| formula | theory | remark | n-type Schottky barrier height [eV] |
|---|---|---|---|
| orthorhombic Cu3Ge(001)/rhombohedral CuAlO2(01-12) | ML-r2SCAN+rVV10 with HSE06 band edges | this method failed a lab check | 1.66 |
| hexagonal Re(10-10)/orthorhombic Si2CN4(100) | ML-r2SCAN+rVV10 with HSE06 band edges | this method failed a lab check | 3.15 |